Estimates for ideal, clean interfaces

CoSn (202̄1) [P6/mmm]/titanium aluminum carbide 312 (0001) [P6₃/mmc] junction by ML-r2SCAN+rVV10 → ideal work of separation 3.88 J/m2
Fm-3m CoSi2(110) on I4/m Hf5Te4(100) by ML-r2SCAN+rVV10 → ideal work of separation 1.56 J/m2
niobium diselenide (0001) [P6₃/mmc]/magnesium oxide (100) [Fm3̄m] junction by ML-r2SCAN+rVV10 (remark: this method failed a lab check: work of separation) → ideal work of separation 0.57 J/m2
Fm-3m Ca(110) on P63/mcm Hf5Al3N(10-10) by ML-r2SCAN+rVV10 → ideal work of separation 1.82 J/m2
bismuth (0001) [R3̄m]/gallium (001) [Cmce] junction by ML-r2SCAN+rVV10 → ideal work of separation 0.64 J/m2
I4/m Ta4N5(001) on Pmn21 AgCd2GaS4(100) by ML-r2SCAN+rVV10 (remark: this method failed a lab check: work of separation) → ideal work of separation 1.32 J/m2
Nb₃S₄ (101̄0) [P6₃/m]/TcP₃ (100) [Pnma] junction by ML-r2SCAN+rVV10 (remark: this method failed a lab check: work of separation) → ideal work of separation 1.61 J/m2
Pt₃Ge₂ (001) [Pnma]/BiCuS₂ (001) [Pnma] junction by ML-r2SCAN+rVV10 (remark: this method failed a lab check: work of separation) → ideal work of separation 0.82 J/m2